Within ML-r2SCAN+rVV10, NpBi₃Tl₃S₈ (space group R3̄m) is found to have an estimated energy band gap of 0.92 eV.
Within ML-DFT-r2SCAN, Fe₁₀HfGe₁₁ (space group I4/m) is found to have an estimated energy band gap of 0.00 eV.
InSrNaSi₄Ge (space group Pnma) was studied in ML-DFT-r2SCAN, where its estimated energy band gap equals 0.57 eV.
Within ML-DFT-r2SCAN, Pd₅CrP (space group P4/mmm) is found to have an estimated energy band gap of 0.00 eV.